Estimates, from a fitted model

ML-estimated energy gap [electronvolts]:
Ga₄GeO₇ (Pc) is 4.51
Mn₀.₄Ni₀.₆AgO₂ is 1.21
Sc₂Ti₁.₈₈Zr₀.₁₂O₇ is 3.59
Eu₂CoPt₂S₆O is 0.85
EuSe2.75Te0.25 is 0.92
EuTaO4 is 4.40
Rb₆Zr₃CdBr₂₀ is 3.27
Na₀.₇LiZnAg₀.₃S₂ (P-3m1) is 3.07
Cu₁.₉₂O₀.₉N₀.₁₇₁V₀.₀₀₉ is 2.33
Se₀.₈Te₀.₂SnS₂ is 1.64
Ag₂SnHgTe₄ is 0.33
Cs₂In₃AgSe₆ is 1.79
Ca₁.₀₁AgIn₀.₁₅Sb₀.₈₅ is 0.80
CsLa₇Se₁₁ (Cmce) is 1.95
Ti₂Ag₆S₇ is 1.67
Zr0.22Ti0.78S3 is 1.15